Estimates, from a fitted model

Al0.64In0.13Ga0.207La0.023N is described by an ML-estimated high-frequency dielectric constant of 5.0.